# Machine-learning estimates for real and hypothetical materials

Q: What does ML-r²SCAN+rVV10 give for rhombohedral Rb2BeCaBr6 (R3)?
A: The hole mass is 4.3 m_e.

Task: estimate the ML-DFT-r2SCAN result for Mg8Al15OsO32 (R-3m).
Answer: hole mass 16.2 m_e

Task: estimate the ML-r²SCAN+rVV10 result for monoclinic LiBH4·H2O (P2_1/c).
Answer: hole mass 7.7 m_e

Task: estimate the ML-DFT-r2SCAN result for Na2HgGe2S6 (Cc).
Answer: hole mass 2.08 m_e

Q: What does ML-HSE06 with spin-orbit coupling where it matters, averaged at 300 K, over all directions give for orthorhombic CsBi3S5 (Pnma)?
A: The mean hole mass in HSE06 is 1.91 mₑ.

Task: estimate the ML-DFT-r2SCAN result for trigonal Cs2SeF6 (P-3m1).
Answer: hole mass 14.5 m_e

Q: What does ML-DFT-r2SCAN give for Ta3Nb3Co5Ag5Sb10 (C2)?
A: The hole mass is 2.00 m_e.

Task: estimate the ML-r²SCAN, averaged at 300 K, over all directions result for tetragonal Mg2PoS (P4/mmm).
Answer: mean hole mass 0.40 mₑ